Machine-learning estimates, not calculations

| compound | symmetry | system | theory | remark | result |
|---|---|---|---|---|---|
| GaN (gallium nitride) | P6$_{3}$mc | $\mathrm{V_{N}}$-mediated $\mathrm{Te_{N}}$ diffusion, wurtzite, q = +2 | ML-hybrid DFT (HSE06) | - | migration barrier 4.46 eV |
| 2H-AlN | - | Cl on the N site paired with the H interstitial | ML-estimated hybrid DFT (HSE06) | shallow levels aren't counted | transition level (3+/+) above E$_{v}$ 1.94 eV |
| cubic In$_{2}$O$_{3}$ | - | Ge on the In site paired with Te on the O site | ML-predicted hybrid DFT (HSE06) | - | pairing energy (neutral pair from neutral constituents, energy cost of separating the pair) 0.61 eV |
| Y$_{3}$Al$_{5}$O$_{12}$ (yttrium aluminum oxide) | Ia$\bar{3}$d | B interstitial migration, garnet, q = -1 | ML-estimated DFT (r2SCAN) | - | migration barrier 1.29 eV |